Calculated results with some random noise added

Hf0.5Zr0.5O2 in hafnia's polar orthorhombic form, with Hf and Zr in alternate (001) planes, W-on-Hf substitution with an empty O lattice site as its nearest neighbour; approximate HSE06; transition level above valence band (+2/+1) 3.71 eV
polar orthorhombic hafnium oxide, interstitial vanadium diffusion, charge state +5; approximate r²SCAN; [0 0 1] migration barrier 2.2 eV
β-Ga2O3 (space group C2/m), nearest-neighbor pair of S substituting for O and Mg replacing a Ga atom; approximate HSE06 (remark: Mg_Ga–S_O(+5) has rearranged away from the named sites; Mg_Ga–S_O(+5) may not be converged; S_O(+4) may not be converged; the host may rearrange around S_O(+4)); complex binding energy with E_F at the host's own trapped hole's level 3.86 eV
monoclinic ZrO2, Na(i) carrying total charge +1; approximate r2SCAN; migration barrier (within the (-1 0 2) plane) 2.12 eV